Machine-learning estimates, not calculations

Task: estimate the ML-r2SCAN+rVV10 result for Fm-3m LaTe(100) on Pnma Pt3Ge2(100).
Answer: ideal work of separation (W_sep) 2.3 J/m^2

Task: estimate the ML-r2SCAN+rVV10 result for ThN (100) covered by LaNi2 (111).
Answer: ideal work of separation (W_sep) 1.5 J/m^2

Task: estimate the ML-r2SCAN+rVV10 result for the interface between Au (001) and Ti2N (101) (anti-rutile type) (remark: this method has passed no lab check, and failed one on pairs that react).
Answer: separation work 3.2 J/m^2

Q: What does ML-r2SCAN+rVV10 give for the interface between Ga (010) and MgWO4 (010) (wolframite type) (remark: this method failed a lab check: a work of adhesion's change between two substrates)?
A: The separation work is 0.3 J/m^2.

Q: What does ML-r2SCAN+rVV10 give for FeNi3 (100) covered by MgCu2 (100)?
A: The ideal work of separation (W_sep) is 3.7 J/m^2.

Task: estimate the ML-r2SCAN+rVV10 result for Pm-3m YMg(100) on I41/a CaZnF4(001) (remark: this method failed a lab check: work of separation).
Answer: ideal work of separation (W_sep) 2.2 J/m^2

Q: What does ML-r2SCAN+rVV10 give for I4/mcm Pt3Ge(112) on F-43m CdTe(110) (remark: this method failed a lab check: work of separation)?
A: The ideal work of separation (W_sep) is 1.3 J/m^2.

Q: What does ML-r2SCAN+rVV10 give for cubic ZnS (100) covered by NdPt2 (100) (remark: this method failed a lab check: work of separation)?
A: The ideal work of separation (W_sep) is 2.4 J/m^2.

Q: What does ML-r2SCAN+rVV10 give for MnF2 (101) covered by 4H SiC (10-10)?
A: The ideal work of separation (W_sep) is 2 J/m^2.

Task: estimate the ML-r2SCAN+rVV10 result for Pm-3m Ti3AlC(111) on Immm V3B4(001).
Answer: ideal work of separation (W_sep) 5.1 J/m^2

Task: estimate the ML-r2SCAN+rVV10 result for ZrIr3 (100) covered by Sr2Ru3O10 (100).
Answer: ideal work of separation (W_sep) 2.7 J/m^2

Q: What does ML-r2SCAN+rVV10 give for NaN3 (01-12) covered by YAg (110) (remark: this method failed a lab check: work of separation)?
A: The ideal work of separation (W_sep) is 0.7 J/m^2.

Task: estimate the ML-r2SCAN+rVV10 result for NaO (10-10) covered by Sc2S3 (001).
Answer: ideal work of separation (W_sep) 1.5 J/m^2

Task: estimate the ML-r2SCAN+rVV10 result for RbErS2 (0001) covered by hexagonal CdS (0001)A.
Answer: ideal work of separation (W_sep) 0.3 J/m^2

Q: What does ML-r2SCAN+rVV10 give for SrAs (10-10) covered by RbLuSe2 (10-14)?
A: The ideal work of separation (W_sep) is 0.6 J/m^2.

Q: What does ML-r2SCAN+rVV10 give for ThN (100) covered by Cd (0001)?
A: The ideal work of separation (W_sep) is 1.5 J/m^2.

Q: What does ML-r2SCAN+rVV10 give for Tc (0001) covered by ScGe2 (010)?
A: The ideal work of separation (W_sep) is 3.9 J/m^2.

Q: What does ML-r2SCAN+rVV10 give for SrTiO3 (110) covered by BeTe (100)?
A: The ideal work of separation (W_sep) is 1.4 J/m^2.

Task: estimate the ML-r2SCAN+rVV10 result for the interface between Zn (0001) and Si-terminated La2SiO5 (010) (X1 oxyorthosilicate type) (remark: this method failed a lab check: a work of adhesion's change between two substrates).
Answer: separation work 0.5 J/m^2

Q: What does ML-r2SCAN+rVV10 give for cubic TaN (100) covered by NbP (101)?
A: The ideal work of separation (W_sep) is 2.7 J/m^2.

Task: estimate the ML-r2SCAN+rVV10 result for SrRuO3 (100) covered by Ir (100).
Answer: ideal work of separation (W_sep) 2.7 J/m^2

Q: What does ML-r2SCAN+rVV10 give for SrTl (110) covered by TiTc (100)?
A: The ideal work of separation (W_sep) is 2.3 J/m^2.

Q: What does ML-r2SCAN+rVV10 give for the interface between Pd (001) and B-terminated VB2 (0001) (aluminium diboride type) (remark: this method has passed no lab check, and failed one on pairs that react)?
A: The separation work is 4.3 J/m^2.

Task: estimate the ML-r2SCAN+rVV10 result for NbB (010) covered by Cu3Al (100).
Answer: ideal work of separation (W_sep) 3.8 J/m^2

Task: estimate the ML-r2SCAN+rVV10 result for GeF2 (101) covered by ZnO2H2 (001).
Answer: ideal work of separation (W_sep) 0.7 J/m^2

Q: What does ML-r2SCAN+rVV10 give for Co2MnSi (110) covered by HfIr3 (110)?
A: The ideal work of separation (W_sep) is 5.2 J/m^2.

Task: estimate the ML-r2SCAN+rVV10 result for Sn (110) covered by Mo3Si (110).
Answer: ideal work of separation (W_sep) 3.6 J/m^2

Q: What does ML-r2SCAN+rVV10 give for HoTl (100) covered by Ni3Sn4 (100)?
A: The ideal work of separation (W_sep) is 3.3 J/m^2.

Q: What does ML-r2SCAN+rVV10 give for SrGa4O7 (001) covered by YbPd (110) (remark: this method failed a lab check: work of separation)?
A: The ideal work of separation (W_sep) is 2.3 J/m^2.

Q: What does ML-r2SCAN+rVV10 give for SrGa4O7 (100) covered by Sr3V2O8 (0001)?
A: The ideal work of separation (W_sep) is 2 J/m^2.

Q: What does ML-r2SCAN+rVV10 give for Ca2Ge (100) covered by CuAu (101) (remark: this method failed a lab check: work of separation)?
A: The ideal work of separation (W_sep) is 1.6 J/m^2.

Q: What does ML-r2SCAN+rVV10 give for ZrTe (11-20) covered by TaB (010)?
A: The ideal work of separation (W_sep) is 3.2 J/m^2.